# Machine-learning estimates for real and hypothetical materials

compound; theory; remark; Young's modulus [GPa]
melt-quenched amorphous Co62Mg33Mo5 (at.%); ML-DFT-r2SCAN; "a learned potential made the glass; the modulus is about 15% above a fully relaxed glass's"; 98
glassy (Al2O3)0.538(ZnO)0.462; ML-r²SCAN+rVV10; a learned potential made the glass; 131